Compound; Theory; Result
P63/mmc AgCoO2(10-10) on P42/nmc TiO2(001); ML-r2SCAN+rVV10 with HSE06 band edges; VBM of AgCoO2 relative to TiO2 1.8 eV
P42/nmc HfO2(100) on Cmc21 BaZnF4(110); ML-r2SCAN+rVV10 with HSE06 band edges; VBM of HfO2 relative to BaZnF4 1.4 eV
P63mc BeO(10-10) on P-3m1 Ge2As2Te5(0001); ML-r2SCAN+rVV10 with HSE06 band edges; VBM of BeO relative to Ge2As2Te5 -3.7 eV
P21/c Ag2SiS3(001) on I-42d AgGaS2(101); ML-r2SCAN+rVV10 with HSE06 band edges; VBM of Ag2SiS3 relative to AgGaS2 -0.1 eV
Fm-3m RbI(110) on Cmc21 Bi2GeO5(100); ML-r2SCAN+rVV10 with HSE06 band edges; VBM of RbI relative to Bi2GeO5 0.9 eV
Fm-3m Li2O(111) on P-4m2 AlInAs2(100) [zincblende (110)]; ML-r2SCAN+rVV10 with HSE06 band edges; VBM of Li2O relative to AlInAs2 -1.5 eV
P63mc ZnS(0001)B [4H polytype] on P63/m LaBr3(10-10); ML-r2SCAN+rVV10 with HSE06 band edges; VBM of ZnS relative to LaBr3 0.6 eV
P63mc GaN(11-20) on I41/a AgTcO4(112); ML-r2SCAN+rVV10 with HSE06 band edges; VBM of GaN relative to AgTcO4 0.8 eV
Pm-3m KMnF3(100) on Pna21 SrCl2(010); ML-r2SCAN+rVV10 with HSE06 band edges; VBM of KMnF3 relative to SrCl2 0.8 eV
Pnma LaCrO3(100) on I23 Bi12GeO20(110); ML-r2SCAN+rVV10 with HSE06 band edges; VBM of LaCrO3 relative to Bi12GeO20 0.4 eV
P63/mmc MgMoN2(0001) on I-42d CuAlS2(101), fit 2; ML-r2SCAN+rVV10 with HSE06 band edges; VBM of MgMoN2 relative to CuAlS2 2.0 eV
Fm-3m NaCl(100) on Pnma GaO2H(100); ML-r2SCAN+rVV10 with HSE06 band edges; VBM of NaCl relative to GaO2H 0.8 eV
Cmcm CaSO4(010) on Pnma Mg2SiO4(010); ML-r2SCAN+rVV10 with HSE06 band edges; VBM of CaSO4 relative to Mg2SiO4 -0.5 eV
P2/c YTaO4(001) on I-42d ZnCN2(110); ML-r2SCAN+rVV10 with HSE06 band edges; VBM of YTaO4 relative to ZnCN2 -1.5 eV
Pnma SnSe(100) on Fm-3m LaP(100); ML-r2SCAN+rVV10 with HSE06 band edges; VBM of SnSe relative to LaP -0.2 eV
P63mc BeO(10-10) on P42/nmc HfO2(101); ML-r2SCAN+rVV10 with HSE06 band edges; VBM of BeO relative to HfO2 0.0 eV
P-3m1 SnS2(0001) on I41/amd YVO4(100); ML-r2SCAN+rVV10 with HSE06 band edges; VBM of SnS2 relative to YVO4 1.3 eV
Fm-3m BaS(100) on I4/m Ba2CaWO6(101), fit 3; ML-r2SCAN+rVV10 with HSE06 band edges; VBM of BaS relative to Ba2CaWO6 1.1 eV
P4/nmm PbClF(001) on Pm-3m SrTiO3(100); ML-r2SCAN+rVV10 with HSE06 band edges; VBM of PbClF relative to SrTiO3 -1.6 eV
R-3m NaScO2(0001) on Fm-3m MgS(100), fit 2; ML-r2SCAN+rVV10 with HSE06 band edges; VBM of NaScO2 relative to MgS 2.4 eV
P-3m1 SrMg2N2(0001) on Pmc21 ScAlN2(100) [wurtzite (11-20)]; ML-r2SCAN+rVV10 with HSE06 band edges; VBM of SrMg2N2 relative to ScAlN2 0.5 eV
Fm-3m NaCl(100) on Ibam SiSe2(010); ML-r2SCAN+rVV10 with HSE06 band edges; VBM of NaCl relative to SiSe2 -1.2 eV
Fm-3m LiI(100) on I-42d CuInSe2(110); ML-r2SCAN+rVV10 with HSE06 band edges; VBM of LiI relative to CuInSe2 -1.2 eV
P-3m1 MgCl2(0001) on Pnnm InS(100); ML-r2SCAN+rVV10 with HSE06 band edges; VBM of MgCl2 relative to InS -1.7 eV